This document contains no calculations or measurements, only machine-learned estimates of what each named method would give. Some random noise has been added.

We report the estimated r2SCAN+rVV10 work of adhesion (energy per area to part the interface into relaxed surfaces, leaving the impurity where the energy is lower) for Cu(001) bonded to fluorite-type CaF2(111) with Mn impurities at 3.9e14 cm⁻² in between (remark: this method failed a lab check: a work of adhesion's change between two substrates) as about 0.95 J/m².
Modelling an overlayer of Pt(111) on rock salt-type MgO(110) with a sheet density of 4.6e14 Mn atoms per cm² at the buried interface (remark: this method failed a lab check: a work of adhesion's change between two substrates) with estimated r2SCAN+rVV10, one finds that the relaxed separation work is 2.7 J/m2.
With the estimated r2SCAN+rVV10 functional, the work of separation for an overlayer of RuAl(110) on aluminium diboride-type ScB2(10-11) with 7.2 O atoms per square nanometre at the buried interface (remark: this method has passed no lab check, and failed one on pairs that react) works out to 1.1 J/m2.
For an interface holding 8.2e14 atoms/cm² of B between NiAl(110) and tungsten carbide-type MoC(10-10) (remark: this method has passed no lab check, and failed one on pairs that react), the interfacial work of separation expected from estimated r2SCAN+rVV10 is 2.6 J/m².
Method: estimated r2SCAN; property: relaxed adhesion energy (work per area to split the interface, minimized over which surface keeps the impurity); structure: a layer of Fe(110) on a substrate of Pt-ended PtCoO2(0001) (delafossite structure) with S at 8.8 atoms per nm² sandwiched between them (remark: not checked against measurements); value: 2.7 J/m².
In estimated r2SCAN, the relaxed work of separation (impurity left on the energetically preferred surface) associated with a layer of Tl(0001) on a substrate of LiYF4(112) (scheelite structure) with H at 0.62 monolayer coverage sandwiched between them (remark: not checked against measurements) is about 0.1 J/m2.
In the case of a film of Cd(0001) on Al-ended aluminium diboride-type AlB2(0001) with H at an areal density of 9.2 nm^-2 at the interface (remark: not checked against measurements), the separation energy per unit area (after relaxation, impurity kept on the side that minimizes the energy) from estimated r2SCAN is 0.6 J/m2.
Estimated film-substrate work of separation (including relaxation, with the impurity remaining on the surface where it is more stable) for In(101) on zircon-type HfSiO4(101) with Cl at 12.0 atoms per nm² between them (remark: this method failed a lab check: a work of adhesion's change between two substrates) (estimated r2SCAN+rVV10): about 0.6 J/m2.
For the In(101)/rock salt-type VC(001) junction incorporating 7.0 H atoms per square nanometre (remark: not checked against measurements), we find the estimated r2SCAN work of separation (relaxed, with the impurity staying on whichever surface gives the lower energy) to be about 0.1 J/m2.
